These calculated values have been blurred a little, so none is exact.

With exchange and correlation described by approximate r2SCAN (Ansatz, on VASP's structure), the change in electron barrier height (ΔΦB,n) for Al for Si in plane 2 (site 3, with 1 Ti and 4 Si as neighbours) at a contact of amorphous Ti0.50Si0.50 on Si, sample 7 is about 0.23 eV.
The entry for P for Si in plane 3 (site 1, with 1 Ge and 3 Si as neighbours) at a contact of amorphous Ti0.50(Si,Ge)0.50 on Si0.5Ge0.5, wide sample 10 records the approximate HSE06 + spin-orbit coupling change in electron barrier height (ΔΦB,n) as -0.52 eV.
For the As-doped a-Ti0.50Si0.50/Si contact (sample 14, dopant on Si site 4 in plane 4, with 4 Si neighbors), the change in electron barrier height (ΔΦB,n) expected from approximate r2SCAN (VASP, relaxed) is -0.38 eV.
In the approximate r2SCAN (Ansatz, on VASP's structure) description of interstitial P in the amorphous film of an a-Ti0.50Si0.50/Si contact (site 2, 3 Ti and 5 Si neighbors, sample 23), the change in electron barrier height (ΔΦB,n) is about 0.11 eV.
Density functional theory with approximate r2SCAN (VASP, relaxed, k points: 4, spin orbit: False) puts the change in electron barrier height (ΔΦB,n) for Sn for Si in plane 1 (site 1, with 2 Ti and 5 Si as neighbours) at a contact of amorphous Ti0.62Si0.38 on Si, sample 2 at about -0.1 eV.
For the Sb-doped a-Ti0.50Ge0.50/Ge contact (sample 1, dopant on Ge site 1 in plane 4, with 4 Ge neighbors), the approximate r2SCAN (VASP, relaxed) change in electron barrier height (ΔΦB,n) is -0.67 eV.
Method: approximate r2SCAN (Ansatz, on VASP's structure); property: change in electron barrier height (ΔΦB,n); structure: gallium replacing silicon at site 2 (surrounded by 1 Ti and 4 Si) in atomic plane 2 of sample 7 of an amorphous Ti0.50Si0.50 contact on silicon; value: 0.1 eV.
